{"compound": "Hf4CoC2", "space_group": "Cmcm", "system": "(010) surface", "method": "ML-r2SCAN meta-GGA", "work function [eV]": 3.66}
{"compound": "(1 0 -1)-oriented Bi4 Na5 surface", "space_group": "No. 12", "method": "ML-r2SCAN+rVV10", "work function [eV]": 3.31}